β-AlIn0.25Ga0.75O3/β-Al1.5In0.25Ga0.25O3 on β-Ga2O3(001) by an ML model of a dielectric-dependent hybrid + spin-orbit coupling (remark: this method failed a lab check) → electron barrier from the first layer into the second 0.3 eV
La3Ti/a-HfO2 interface by ML-r2SCAN (remark: a learned potential made the glass) → unrelaxed work of separation 3.3 J/m²
Hf2Sn3O10 in Cmm2 by ML-r2SCAN → hole mass 2.0 m_e
a-Hf2La2O7/InSb interface by ML-r²SCAN with hybrid band edges (remark: a learned potential made the glass; this method failed a lab check) → electron barrier 3.3 eV
monoclinic Cd2Ga2Te5 in #5 by ML-r²SCAN+rVV10 → hole mass 0.6 m_e
orthorhombic Am2MgSc2Cu4O11 in #62, O interstitial (O_i) by ML-r²SCAN with HSE06 band edges (remark: further charges may be stable) → transition level above valence band (+1/0) 0.5 eV
orthorhombic CaFeN3 (110) in #51 by ML-RPBE → adsorption energy of H by RPBE -0.2 eV
monoclinic dibarium diphosphate in #12 by ML-r2SCAN → mean electron mass 0.5 m_e
orthorhombic ScInTe3 in #36, F substituting for Te (FTe), in the growth that favours it most by ML-r²SCAN+rVV10 with HSE06 band edges (remark: further charges may be stable) → formation energy with Fermi level in mid gap 1.4 eV
tetragonal Cs3Pr2Bi2Se2F11 in #129 by ML-r2SCAN (remark: without LO-TO splitting) → top optical phonon 454 cm-1
triclinic C14H13P3O4S2 in #2 by ML-r²SCAN+rVV10 → hole mass 9 m_e
orthorhombic PbNiCoO4 in #74 by ML-r²SCAN+U → hole mass 2.8 m_e
cubic Zr13AlZn15Co7Pt in #216 by ML-r2SCAN → estimated band gap 0.0 eV
trigonal Rb14Cd2O9 in #147 by ML-r2SCAN → hole mass 16 m_e
BaZr2Ru3PtAl2 in P4/nmm, (001) surface by ML-r2SCAN → work function 1.9 eV
Co60W4B36 glass by ML-r2SCAN (remark: a learned potential made the glass) → density 8.7 g/cm³
β-(InxGa1−x)2O3 (x = 0.25)/β-Al0.75In0.5Ga0.75O3 interface, strained to β-Al0.25Ga1.75O3 (010) by an ML model of a dielectric-dependent hybrid + spin-orbit coupling (remark: this method failed a lab check) → electron barrier from the first layer into the second 0.5 eV
amorphous 77.3GeO2·19In2O3·3.7Lu2O3 by ML-r²SCAN+rVV10 (remark: a learned potential made the glass) → density 5.4 g/cm³
rhombohedral Ce4SiSe3 in #166 by ML-r2SCAN → energy of formation -1.8 eV/atom
rhombohedral Ba3Ir2TaO9 in #160 by ML-r2SCAN → plasma frequency 1.1 eV
orthorhombic MgPtSi in #62 by ML-r2SCAN (remark: without LO-TO splitting) → top optical phonon 385 cm-1
amorphous Si74Al26 oxynitride with 35% N by ML-r²SCAN+rVV10 (remark: a learned potential made the glass) → formation energy -2.3 eV/atom
AlCr6Ga3Co2S16 in F-43m by ML-r2SCAN → mean electron mass 1.0 m_e
cubic Fr2RbMnF6 in #225 by ML-r²SCAN+U → mean electron mass 11 m_e